Machine-learning estimates, not calculations

| Compound | Space group | System | Theory | Result |
|---|---|---|---|---|
| monoclinic ZrO2 | P21/c | Mn on Zr's site next to a vacancy of Zr | surrogate HSE | binding energy of the complex ((Mn_Zr–Vac_Zr)^5- from Mn_Zr^- + Vac_Zr^4-, positive = bound) -0.36 eV |
| 4H-SiC | - | Ni at an interstitial site complexed with an Al-on-C substitution | estimated HSE | binding energy of the complex ((Al_C–Ni_i)^- from Al_C^- + Ni_i^0, positive = bound) 0.54 eV |
| m-HfO2 | - | Cu at an interstitial site complexed with a W-on-Hf substitution | ML-HSE | binding energy of the complex ((W_Hf–Cu_i)^- from W_Hf^0 + Cu_i^-, positive = bound) 0.8 eV |
| cubic Y2O3 | Ia-3 | Hf on Y's site next to Sn on Y's site | ML-HSE | binding energy of the complex ((Hf_Y–Sn_Y)^0 from Hf_Y^+ + Sn_Y^-, positive = bound) 0.42 eV |